Surrogate-model predictions

crystal & space group & case & theory & result \\
\hline
alpha-SnO & P4/nmm & In on Sn's site next to P on O's site & ML-HSE06 hybrid DFT & E$_{bind}$ (In$_\text{Sn}^{-}$ + P$_\text{O}^{-}$ + 2 h⁺ ⇌ (In$_\text{Sn}$-P$_\text{O}$)$^{0}$, energy released on pairing) 0.49 eV \\
β-gallium oxide & - & (Cu$_\text{Ga}$–Co$_\text{i}$) defect complex & estimated HSE06 hybrid DFT & E$_{bind}$ (Cu$_\text{Ga}^{-}$ + Co$_\text{i}^{2+}$ ⇌ (Cu$_\text{Ga}$-Co$_\text{i}$)$^{+}$, energy released on pairing) 1.6 eV \\